# Estimates from a network trained on simulations for real and hypothetical materials (not simulated directly)

compound & space group & case & theory & remark & result \\
\hline
Sr$_{4}$Nb$_{2}$O$_{9}$ & P6$_{3}$/m & - & ML-r2SCAN meta-GGA & without LO-TO splitting & highest-frequency Γ mode without LO–TO splitting 807 cm⁻¹ \\
amorphous N34H33B14Zn19 at 2.051 g/cm³ & - & - & ML-r2SCAN meta-GGA & a learned potential made the glass & total dielectric constant (electronic + ionic) 8 \\
Sr$_{2}$Fe$_{3}$O$_{8}$ & P$\bar{1}$ & paired Sr-on-Fe and Fe-on-Sr antisites, charge: 0 & ML-r2SCAN+U & - & antisite pair formation energy (nearby sites) 3.2 eV \\
LiCu$_{2}$TaTe$_{4}$ & P$\bar{4}$2m & - & ML-r2SCAN meta-GGA & - & shear modulus G 12 GPa \\
Co$_{2}$Pd$_{9}$Pt & P4/mmm & - & ML-r2SCAN meta-GGA & - & predicted E$_{gap}$ 0.0 eV \\
Cu$_{8}$AuZn$_{4}$ & Pmm2 & (012) surface plane & ML-r2SCAN meta-GGA & - & work function 4.6 eV \\
In0.5625Ga0.4375As0.0625Sb0.9375/InP0.5625Sb0.4375 on InP(001) & - & - & ML-HSE06 with spin–orbit coupling & this method failed a lab check & VBO (first layer relative to the second layer) 0.6 eV \\
Sr$_{5}$Sn$_{2}$O$_{9}$ & P4$_{2}$/mnm & - & ML-r2SCAN meta-GGA & - & static relative permittivity 16 \\
Ca$_{8}$PtSn$_{2}$ & C2/m & - & ML-r2SCAN meta-GGA & - & plasma energy ħω_p 1.7 eV \\
La(001) on Sr-ended SrHfO3(010) (orthorhombic perovskite structure) & - & - & ML-r2SCAN+rVV10 & this method failed a lab check & ideal work of separation 1.3 J m⁻² \\
AgCd$_{2}$InS$_{4}$ & P$\bar{1}$ & - & ML-r2SCAN+rVV10 & - & hole effective mass m$_{h}$* 1.1 m_e \\
amorphous Ni37Al36Nb27 oxynitride with 25% N & - & - & ML-r2SCAN with HSE06's shift & a learned potential made the glass; this method failed a lab check & predicted optical band gap (Tauc) 3.5 eV \\
bcc niobium & - & W at infinite dilution & ML-r2SCAN meta-GGA & - & impurity solution energy relative to its pure element 0.0 eV \\
Cs$_{2}$Tl$_{4}$Se$_{3}$S$_{6}$ & P$\bar{6}$2m & - & ML-r2SCAN+rVV10 & without LO-TO splitting & highest-frequency Γ mode without LO–TO splitting 449 cm⁻¹ \\
K$_{6}$OTe$_{2}$ & P$\bar{3}$m1 & - & ML-r2SCAN+rVV10 & - & E$_{form}$ -1.2 eV atom⁻¹ \\
Fm-3m K2PdCl6(111) on Pn-3m Cu2O(110) & - & - & ML-r2SCAN+rVV10 with HSE06 band edges & - & VBO (film relative to the substrate) -1.1 eV \\